Estimates, from a fitted model

Columns: ML-estimated bandgap [electron volts]; ML-estimated low-frequency dielectric constant
Li2MnSn2.97Ge0.03S8 | 1.4 14.9
Ho0.69Lu0.31VO4 [I41/amd] | 3.7 11.0
Na0.4K0.6YbS2 | 2.6 11.2
CsPr2Ag2.85Cu0.15Te5 | 1.2 15.6
MgHg3S4 [F-43m] | 1.4 16.5
La0.25Ho0.75FeO3 [Pna21] | 2.1 26.1
Sr1.9Ca0.1NiWO6 | 3.2 17.0
Ba0.89La0.11InO2.71 | 3.3 20.7
Ba1.4NaSr0.6Cu3O5 | 1.1 14.1
NdP2 | 0.76 20.7
Al2Te0.4Se2.6 | 3.0 7.9
RbLi3MgF6 | 10.6 6.4
K2NaVSe4 | 1.8 9.3
InCl3 | 5.1 6.4
Ta0.5Hf0.39N0.61O1.5 | 2.3 24.6
Ca3LaN3 | 1.8 24.5
SrLaPO | 1.7 23.8
Pb0.8Zn0.2S | 1.6 49.3
Cd3As1.73P0.27 [P42/nmc] | 0.12 21.6
Si(SeO3)2 | 5.8 6.9
ZnGa2Te4IrS2 | 1.0 14.1
In0.05Ga0.8As0.95P0.2 | 1.3 14.1
MgTa2SO5 | 2.9 23.6
Ba5Ga1.95Cr0.05Se8 | 2.1 12.9